Formula, Symmetry, Theory, Result
tetragonal AuY₃O, "I4/mcm, tetragonal", ML-r²SCAN, V/N 21 Å³ per atom
triclinic Bi₈Nd₁₀O₂₇, "P1, triclinic", ML-r²SCAN with spin–orbit coupling, α (VB spin splitting) 0.236 eV Å